Estimated by a model fitted to DFT

| Compound | Symmetry | Case | Functional | Migration barrier [eV] |
|---|---|---|---|---|
| BAs | F-43m | interstitial Zr diffusion, zinc-blende, charge state +4 | ML-DFT (r2SCAN) | 2.8 |
| C | Fd-3m | Y migration by the vacancy mechanism, diamond-cubic, on C's site, paired with a vacancy of C, charge +3 | ML-DFT (r2SCAN) | 8.59 |
| InP | F-43m | interstitial N diffusion, zinc-blende, charge state -3 | estimated hybrid DFT (HSE06) | 1.63 |
| NiSi | Pnma | Ni-vacancy-assisted migration of Ni-site B, orthorhombic | estimated DFT (r2SCAN) | 1.91 |
| Al2O3 | C2/m | O-vacancy-assisted migration of O-site Br, θ-phase, charge state +1 | surrogate hybrid DFT (HSE06) | 4.34 |
| SiC | P6_3mc | interstitial Ni diffusion, 4H, charge state +2 | surrogate hybrid DFT (HSE06) | 2.32 |
| TaN | P-6m2 | N-vacancy-assisted migration of N-site vanadium, WC-type | estimated DFT (r2SCAN) | 4.71 |
| BN | P63/mmc | Cr migration by the interstitial mechanism, hexagonal, charge 0 | surrogate hybrid DFT (HSE06) | 0.16 |
| HfO2 | Pca2_1 | interstitial Fe diffusion, polar orthorhombic, charge state +3 | ML-predicted DFT (r2SCAN) | 2.91 |
| BeO | P6_3mc | interstitial Pd diffusion, wurtzite, charge state +2 | ML-hybrid DFT (HSE06) | 1.54 |
| ZnSe | F-43m | Mo migration by the vacancy mechanism, zinc-blende, on Zn's site, paired with a vacancy of Zn, charge -3 | surrogate DFT (r2SCAN) | 1.59 |
| ZnO | P63mc | Mo migration by the vacancy mechanism, wurtzite, on Zn's site, paired with a vacancy of Zn, charge -2 | ML-predicted hybrid DFT (HSE06) | 1.63 |
| Ge | Fd-3m | Ge-vacancy-assisted migration of Ge-site Ga, diamond-cubic, charge state +1 | surrogate hybrid DFT (HSE06) | 1.22 |
| Si | Fd-3m | Si-vacancy-assisted migration of Si-site As, diamond-cubic, charge state +1 | ML-estimated DFT (r2SCAN) | 1.15 |
| ZnTe | F-43m | Zn-vacancy-assisted migration of Zn-site W, zinc-blende, charge state +2 | surrogate DFT (r2SCAN) | 1.85 |
| CaF2 | Fm-3m | Bi migration by the interstitial mechanism, fluorite-type, charge +3 | ML-estimated DFT (r2SCAN) | 2.03 |
| AlN | P63mc | Ru migration by the interstitial mechanism, wurtzite, charge +3 | ML-DFT (r2SCAN) | 2.5 |
| YOF | R-3m | interstitial Fe diffusion, rhombohedral, charge state 0 | surrogate DFT (r2SCAN) | 1.86 |
| Y2O3 | Ia-3 | S migration by the interstitial mechanism, bixbyite, charge +2 | surrogate DFT (r2SCAN) | 1.61 |
| GeO2 | P3_121 | interstitial Br diffusion, α-quartz, charge state +3 | ML-hybrid DFT (HSE06) | 1.19 |
| HfSiO4 | I4_1/amd | interstitial Ge diffusion, zircon-type, charge state +2 | estimated DFT (r2SCAN) | 0.71 |
| GaAs | F-43m | interstitial vanadium diffusion, zinc-blende, charge state 0 | ML-estimated hybrid DFT (HSE06) | 1.08 |
| ZrO2 | P2_1/c | interstitial Lu diffusion, monoclinic, charge state +3 | surrogate DFT (r2SCAN) | 2.28 |
| CdTe | F-43m | interstitial Ar diffusion, zinc-blende, charge state 0 | ML-DFT (r2SCAN) | 0.74 |
| TiO2 | I4_1/amd | interstitial W diffusion, anatase, charge state +2 | ML-DFT (r2SCAN) | 1.73 |
| InGaAs2 | P-4m2 | Fe migration by the interstitial mechanism, ordered zinc-blende, charge +3 | ML-estimated DFT (r2SCAN) | 0.84 |
| GaSb | F-43m | Ti migration by the interstitial mechanism, zinc-blende, charge 0 | estimated DFT (r2SCAN) | 1.12 |